* a-Mg0.59Hf0.26Si0.15O1.41: ML-r²SCAN+rVV10 (remark: a learned potential made the glass) Young's modulus 127 GPa
* a-Ge0.2Te0.31Se0.19S0.3: ML-r²SCAN+rVV10 (remark: a learned potential made the glass) Young's modulus 16.2 GPa